Approximate values from a learned model (not first-principles results):

Calculations on trigonal Li₁₂Ca₅Al₇P₇Ir₄ (space group P3m1, trigonal) with ML-r2SCAN meta-GGA yield an unscreened free-carrier plasma energy ħω_p of 2.59 eV. With ML-r2SCAN meta-GGA, we obtain for orthorhombic Sc₂Ni₂Si (space group Immm, orthorhombic) an interband ε2 at 1.5 eV of 21.6.